Rough figures, taken from calculations and perturbed at random.

Based on approximate HSE06, the binding energy (positive if they attract) (between neutral defects) for Mg on Ti's site next to a vacancy of Sr in tetragonal SrTiO3 (I4/mcm) (remark: sensitive to the host's soft mode; the perfect host can distort, which the reference lacks; the host may rearrange around Mg_Ti–v_Sr(0); the host may rearrange around Mg_Ti(0); the host may rearrange around v_Sr(0)) is estimated at about 1.33 eV.
Question: For a defect pair of a Si-for-Zr substitution and a La-for-Zr substitution in monoclinic ZrO2, what is the binding energy (positive if they attract) (between neutral defects) in approximate HSE06? Answer: about 1.3 eV.
The approximate HSE06 value of the segregation energy (from the interior of GaN) for C incorporated on the N sublattice at the Al0.25Ga0.75N-on-GaN(0001) interface (2.85×10¹⁴ per cm²) is -0.01 eV.
The short answer is that the approximate HSE06 binding energy (positive if they attract) (between neutral defects) for Be on Ga's site next to a vacancy of Ga in β-Ga2O3 (C2/m) (remark: Be_Ga–v_Ga(0) can rearrange into a lower defect; Be_Ga–v_Ga can rearrange into a lower defect; v_Ga can rearrange into a lower defect) is 0.50 eV.
If you need the hole barrier from the lower sheet into the upper for a Bi2Te2S/MoO3 heterobilayer (remark: unreliable, as it has next to no gap; this method failed a lab check: barrier for holes), approximate r²SCAN+rVV10 with HSE06 band edges gives about -2.33 eV.
Approximate HSE06 | a zirconium–oxygen divacancy in monoclinic ZrO2 (remark: the host may rearrange around v_O–v_Zr(0)) | transition level above valence band (0/-2) | 1.77 eV
Approximate r²SCAN+rVV10 with HSE06 band edges conduction offset (film less substrate) for Cm ScAl3N4(010) [wurtzite (11-20)] on R-3m Ba3V2O8(0001): about 1.76 eV.
Approximate r2SCAN segregation energy per defect for the Rh Σ11(113) grain boundary with S at interstitial site 1: about -0.55 eV.
In this work, the transition level above valence band (+1/0) for a defect pair of a Si-for-Ge substitution and a N-for-O substitution in α-quartz GeO2 (P3_121) at the approximate r2SCAN level is 0.75 eV.
For a system consisting of ZrSeS on HfSSe (remark: this method failed a lab check: barrier for holes), the approximate r²SCAN+rVV10 with HSE06 band edges hole barrier from the lower sheet into the upper is about 0.57 eV.
Turning to Al-vacancy-assisted migration of Al-site In in cubic Al (Fm-3m, fcc), the approximate r2SCAN activation energy of diffusion amounts to about 1.85 eV.
The entry for a Zr5Si3 contact on Si(110), with interfacial As (remark: this method failed its lab check) records the approximate r²SCAN with HSE06 band edges electron barrier as 0.38 eV.
For a defect pair of an interstitial H atom and an O monovacancy in monoclinic HfO2 (P2_1/c), the transition level above valence band (-1/-2) expected from approximate PBE0 is 5.80 eV.
We consider a defect pair of an Al monovacancy and a Te-for-As substitution in zincblende AlAs (F-43m), for which the approximate r2SCAN lowest energy found relative to the nearest pair (charge -2, 4.71 Å apart) is 0.85 eV.
What does approximate HSE06 give for the binding energy (positive if they attract) (Fermi level at the conduction band's bottom) of a defect pair of a S-for-O substitution and a Ba-for-Hf substitution in monoclinic HfO2 (P2_1/c)? about 1.10 eV.
The approximate r2SCAN functional places the migration barrier (in all three dimensions) for Zr-vacancy-assisted migration of Zr-site vanadium in cubic N1 Zr1 (Fm-3m, rock-salt) (remark: The lowest form has the vacancy as far from the guest as the definition allows, so they may repel, and be kept together only by the definition) at 4.3 eV.
